Values estimated by a neural network for possibly hypothetical materials.

When GaIn2Sr2S5 (No. 12) is calculated with ML-r²SCAN+rVV10, the static dielectric constant is 20. We ran ML-r²SCAN on Li2Ca2P6Pb5O26 (No. 2) and found that its static dielectric constant is 18. We ran ML-r²SCANh on Na2Ti4O9 (P-3c1) and found that its static dielectric constant is 22. We ran ML-r²SCAN on CuCeTlS3 (No. 63) and found that its static dielectric constant is 24.